Estimates from a network trained on simulations for materials that may not exist (not simulated directly):

Crystal & Space group & Theory & R2SCAN gap with the coupling [eV] \\
\hline
Tl$_{2}$SeI$_{6}$ & Fm$\bar{3}$m & ML-r2SCAN+SOC & 0.93 \\